Estimates for ideal, clean interfaces

Compound	Functional	Remark	W_sep [J m⁻²]
Ti-terminated PbTiO3(100) with a CuAu(101) overlayer	ML-r2SCAN+rVV10	this method failed a lab check: a work of adhesion's change between two substrates	0.97
cubic LaZn(110) on top of orthorhombic GdAlO3(001)	ML-r2SCAN+rVV10	this method failed a lab check: work of separation	1.47
hexagonal VB2(10-12) on top of tetragonal Ca4Sb2O(001)	ML-r2SCAN+rVV10	this method failed a lab check: work of separation	1.5
cubic Cs2SnCl6(100) on top of antiperovskite K3OI(100)	ML-r2SCAN+rVV10	-	0.46
monoclinic Co2Al9(001) on top of rhombohedral Ba2BiSbO6(01-12)	ML-r2SCAN+rVV10	this method failed a lab check: work of separation	1.43
hexagonal Ti(0001) on top of tetragonal Ti3Ge(110)	ML-r2SCAN+rVV10	-	3.83
cubic LaTe(100) on top of tetragonal Hf2Si(001)	ML-r2SCAN+rVV10	-	1.81
Fm-3m Rh2P(111) on Pna21 MgGeN2(100)	ML-r2SCAN+rVV10	this method failed a lab check: work of separation	1.96